Within ML-r2SCAN+rVV10 with HSE06 band edges, I4/mmm Pt2Si(100) on I41/a MoO2(100) (remark: this method failed a lab check) is found to have an n-SBH of 0.59 eV.

V4PbZnC2 in P-6m2 was studied in ML-r2SCAN, where its Drude plasma frequency calculated with r2SCAN equals 2.98 eV.

a (001)-oriented Y2NaTeSe2Cl surface in Amm2 was studied in ML-r2SCAN+rVV10, where its IP equals 5.01 eV.

amorphous (SiO2)0.639(MgO)0.33(Y2O3)0.031 was studied in ML-r2SCAN (remark: a learned potential made the glass), where its zero-frequency dielectric constant equals 6.52.

Sc4Ni2SbAsO12 in P-31m was studied in ML-r2SCAN+U, where its formation enthalpy equals -2.54 eV atom⁻¹.

a-Si0.67La0.18B0.15OxNy (N/(N+O) = 0.05) was studied in ML-r2SCAN with HSE06's shift (remark: a learned potential made the glass; this method failed a lab check), where its predicted Tauc gap equals 6.18 eV.

Be and Si on each other's sites in BeSiS3 in P21/c (charge: 0) was studied in ML-r2SCAN, where its site-exchange energy for two neighboring atoms equals 1.42 eV.

amorphous Fe47La35Ni8Y10 was studied in ML-r2SCAN (remark: a learned potential made the glass), where its dens. equals 6.49 g/cm^3.

Ba2Y3S6 in C2/m was studied in ML-r2SCAN+rVV10, where its shear modulus G equals 33.7 GPa.

Within ML-r2SCAN+U, a (011)-oriented NaBaFe2F9 surface in P21/c (from the bulk band edges) is found to have an IP of 8.69 eV.

a-Al0.57Zr0.37Ti0.06O1.715 was studied in ML-r2SCAN with HSE06's shift (remark: a learned potential made the glass; this method failed a lab check), where its predicted Tauc gap equals 4.58 eV.

Within ML-r2SCAN+rVV10 with HSE06 band edges, a TmNiSb(110)/Ba3W2O9(11-23) heterostructure (remark: 4f levels left out) is found to have an E_v(TmNiSb) - E_v(Ba3W2O9) of 4.26 eV.

Rb3Mg2Cl7 in P-1 was studied in ML-evGW0, where its predicted energy band gap equals 8.39 eV.

Within ML-r2SCAN+rVV10, monolayer GeS on TaSe2 is found to have an unrelaxed work of adhesion of 0.33 J m⁻².

Within ML-r2SCAN, a single Fe ↔ Ru site swap in TiFeRuSi in F-43m (charge: 0) is found to have a site-exchange energy for two neighboring atoms of 0.01 eV.

Within ML-HSE06, TcSn15Hf31Si16S in P1 is found to have a predicted energy band gap of 0.00 eV.

a (110)-oriented CrSnSiO6 surface in P42nm (from the bulk band edges) was studied in ML-HSE06, where its IP equals 8.06 eV.

RbNa2InAs2 in Cmce was studied in ML-r2SCAN+rVV10, where its isotopically pure average lattice thermal conductivity at 300 K (r2SCAN, BTE) equals 1.41 W/m-K.

Within ML-r2SCAN, Ba on top of CdZnTe2(001) is found to have an interfacial energy of -3.92 J m⁻².

Within ML-HSE06, Li2TlTaS4 in I-42m is found to have a high-frequency dielectric constant of 5.05.

Within ML-r2SCAN with hybrid band edges, a-Ca0.8Zr0.2O1.2/monolayer WSe2 (remark: a learned potential made the glass; this method failed a lab check) is found to have an electron tunneling barrier of 2.68 eV.

Within ML-r2SCAN, Ho6NpO12 in R-3 is found to have a formation enthalpy of -3.83 eV atom⁻¹.

An oxygen vacancy in Ra2SeO in R-3m was studied in ML-DD-RSH-CAM (remark: further charges may be stable), where its E(0/1+) - E_VBM equals 3.31 eV.

Within ML-r2SCAN+rVV10, EuGd2Te4 in P2/m is found to have a predicted energy band gap of 0.00 eV.